Surrogate-model predictions

compound, method, remark, work of separation [J m⁻²]
I4_1/a BaMoO4(001) covered by P-4m2 InGaAs2(100) [zincblende (110)], ML-r²SCAN+rVV10, -, 0.49
Pnma Ru2Si(100) on P63/mmc Ta2AlC(0001), ML-r²SCAN+rVV10, -, 5.89
Pt(001) on GeO2(0001) (quartz structure), ML-r²SCAN+rVV10, this method failed a lab check: a work of adhesion's change between two substrates, 0.44
F-43m AlAs(110) covered by Pm-3m MgAg(111), ML-r²SCAN+rVV10, this method failed a lab check: work of separation, 1.25